Au$_2$Sn$_2$Zn [C2/m] by ML-r2SCAN => absorption of a small sphere in water (400 to 700 nm) 11 μm²/μm³